Predictions of a model fitted to DFT for known or invented materials (not calculations)

ML-r2SCAN meta-GGA run on CrCd₃Ge₆Bi₆O₂₇ (space group P1̄), 300 K finished: LTC along the c-axis = 1.12 W/(m·K)
ML-r2SCAN meta-GGA run on Ru₂Ag₃LiO₆ (space group C2/m), 300 K finished: LTC along the c-axis = 13.0 W/(m·K)
ML-r²SCAN+U run on CaPrFeTiO6 (space group Pc), at 300 K finished: LTC along the c-axis = 4.2 W/(m·K)
ML-r²SCAN+U run on MgCuO₂ (space group C2/m), 300 K finished: LTC along the c-axis = 19.9 W/(m·K)